Surrogate-model predictions

A W–Ni defect pair (W_Hf–Ni_i) in monoclinic hafnium oxide (space group P21/c) was studied in surrogate hybrid DFT (HSE06) (remark: shallow levels aren't counted), where its (+2/+1) thermodynamic transition level above the valence band edge equals 2.97 eV.